ML-r²SCAN+rVV10 with HSE06 band edges gives CeO2(111) (Fm-3m)/CaB2O4(001) (Pbcn) a VBM of the film relative to the substrate of 0.01 eV.
ML-r²SCAN+rVV10 with HSE06 band edges predicts that Rh2O3(100) (Pbcn)/As2Se3(010) (P2_1/c) has a VBM of the film relative to the substrate of -0.11 eV.